Rough figures, taken from calculations and perturbed at random

With approximate HSE06, we obtain for the O vacancy immediately neighbouring Lu occupying one Hf site in monoclinic HfO2 [P21/c] an equilibrium binding energy at the conduction band's bottom of -0.57 eV.